# Output of a DFT surrogate for known or invented materials

ML-r2SCAN+rVV10 run on cubic CdS(111)A with a cubic ZnS(110) overlayer (remark: this method failed a lab check) finished: work of interfacial separation = 0.53 J m⁻²
ML-r2SCAN+rVV10 run on cubic Ge(110) with a cubic TaN(100) overlayer, fit 2 (remark: this method failed a lab check) finished: work of interfacial separation = 1.83 J m⁻²
ML-r2SCAN+rVV10 run on monoclinic PbTi₃O₇(001) with a hexagonal Hf₃Al₃C₅(0001) overlayer (remark: this method failed a lab check) finished: work of interfacial separation = 2.47 J m⁻²
ML-r2SCAN+rVV10 run on rhombohedral Bi₂Se₃(0001) with a tetragonal Nb₄O₅(100) overlayer (remark: this method failed a lab check) finished: work of interfacial separation = 2.00 J m⁻²
ML-r2SCAN+rVV10 run on hexagonal WSe₂(0001) with an orthorhombic AlInN₂(010) [wurtzite (10-10)] overlayer (remark: this method failed a lab check) finished: work of interfacial separation = 0.50 J m⁻²
ML-r2SCAN+rVV10 run on R-3 MgTiO3(01-12) on F-43m ZnSe(110) (remark: this method failed a lab check) finished: work of interfacial separation = 0.56 J m⁻²
ML-r2SCAN+rVV10 run on cubic BaO(100) with a cubic NdSe(100) overlayer (remark: this method failed a lab check) finished: work of interfacial separation = 0.75 J m⁻²
ML-r2SCAN+rVV10 run on orthorhombic NiSi(011) with a rock-salt NaI(100) overlayer, fit 4 (remark: this method failed a lab check) finished: work of interfacial separation = 0.50 J m⁻²
ML-r2SCAN+rVV10 run on orthorhombic ThS₂(001) with a hexagonal Pm(0001) overlayer, fit 2 (remark: this method failed a lab check) finished: work of interfacial separation = 1.98 J m⁻²
ML-r2SCAN+rVV10 run on cubic TaN(100) with a cubic ScS(100) overlayer (remark: this method failed a lab check) finished: work of interfacial separation = 1.28 J m⁻²
ML-r2SCAN+rVV10 run on Fm-3m K2Te(110) on F-43m InP(110) (remark: this method failed a lab check) finished: work of interfacial separation = 0.55 J m⁻²
ML-r2SCAN+rVV10 run on hexagonal V₂AlC(0001) with a tetragonal CdZnTe₂(001) [zincblende (100)] overlayer (remark: this method failed a lab check) finished: work of interfacial separation = 2.41 J m⁻²
ML-r2SCAN+rVV10 run on tetragonal SnO₂(101) with a rock-salt HoAs(100) overlayer (remark: this method failed a lab check) finished: work of interfacial separation = 1.59 J m⁻²
ML-r2SCAN+rVV10 run on rhombohedral NaTmS₂(0001) with a cubic BeS(110) overlayer (remark: this method failed a lab check) finished: work of interfacial separation = 0.24 J m⁻²
ML-r2SCAN+rVV10 run on Fd-3m Si(100) on Pnma CuSbS2(001) (remark: this method failed a lab check) finished: work of interfacial separation = 1.40 J m⁻²
ML-r2SCAN+rVV10 run on cubic SrO(100) with a cubic ZnSe(110) overlayer (remark: this method failed a lab check) finished: work of interfacial separation = 0.48 J m⁻²
ML-r2SCAN+rVV10 run on hexagonal GaN(11-20) with a trigonal PtSe₂(0001) overlayer (remark: this method failed a lab check) finished: work of interfacial separation = 0.50 J m⁻²
ML-r2SCAN+rVV10 run on tetragonal AlGaAs₂(100) [zincblende (110)] with a TiO₂(112) [I4₁/amd] overlayer (remark: this method failed a lab check) finished: work of interfacial separation = 0.92 J m⁻²
ML-r2SCAN+rVV10 run on rhombohedral RbDyO₂(10-14) with a tetragonal Ca₂ZnN₂(001) overlayer (remark: this method failed a lab check) finished: work of interfacial separation = 0.81 J m⁻²
ML-r2SCAN+rVV10 run on orthorhombic LiC(011) with a zircon-type NbBO₄(100) overlayer (remark: this method failed a lab check) finished: work of interfacial separation = 0.90 J m⁻²
ML-r2SCAN+rVV10 run on trigonal BaMg₂Sb₂(10-11) with a cubic ZrRu(100) overlayer (remark: this method failed a lab check) finished: work of interfacial separation = 2.05 J m⁻²
ML-r2SCAN+rVV10 run on orthorhombic AlInN₂(110) [wurtzite (10-10)] with a cubic KCl(100) overlayer (remark: this method failed a lab check) finished: work of interfacial separation = 0.58 J m⁻²
ML-r2SCAN+rVV10 run on fcc Au(100) with a pyrochlore La₂Zr₂O₇(110) overlayer (remark: this method failed a lab check) finished: work of interfacial separation = 0.76 J m⁻²
ML-r2SCAN+rVV10 run on orthorhombic Ca₂Ga₂O₅(010) with a bcc W(110) overlayer (remark: this method failed a lab check) finished: work of interfacial separation = 2.33 J m⁻²
ML-r2SCAN+rVV10 run on perovskite YScO₃(110) with a tetragonal SnF₄(001) overlayer (remark: this method failed a lab check) finished: work of interfacial separation = 1.29 J m⁻²
ML-r2SCAN+rVV10 run on β-K₂SO₄(100) with an orthorhombic LaCrO₃(110) overlayer (remark: this method failed a lab check) finished: work of interfacial separation = 0.89 J m⁻²
ML-r2SCAN+rVV10 run on Pnma Sr2Si(100) on Fm-3m Cs2GeF6(111) (remark: this method failed a lab check) finished: work of interfacial separation = 0.48 J m⁻²
ML-r2SCAN+rVV10 run on Fm-3m MgS(100) on P4mm BaTiO3(110), fit 3 (remark: this method failed a lab check) finished: work of interfacial separation = 0.84 J m⁻²
ML-r2SCAN+rVV10 run on Pnma YAlO3(100) on Cmcm BaPd(010) (remark: this method failed a lab check) finished: work of interfacial separation = 0.99 J m⁻²
ML-r2SCAN+rVV10 run on monoclinic ZrO₂(111) with a tetragonal InGaP₂(100) [zincblende (110)] overlayer (remark: this method failed a lab check) finished: work of interfacial separation = 0.77 J m⁻²
ML-r2SCAN+rVV10 run on rhombohedral Ga₂O₃(0001) with a rhombohedral Fe₂O₃(0001) overlayer (remark: this method failed a lab check) finished: work of interfacial separation = 3.04 J m⁻²
ML-r2SCAN+rVV10 run on tetragonal SnO₂(100) with a rhombohedral Ba₂NF(01-12) overlayer, fit 2 (remark: this method failed a lab check) finished: work of interfacial separation = 1.01 J m⁻²